Estimates, from a fitted model

Y0.94In0.06N (P63mc, no. 186)    ML-estimated high-frequency dielectric constant    7.2